Task: estimate the ML-HSE result for As on the Ga site in GaInAs₂ [No. 115] (remark: further charges may be stable).
Answer: (+1/0) charge transition level above the VBM 0.56 eV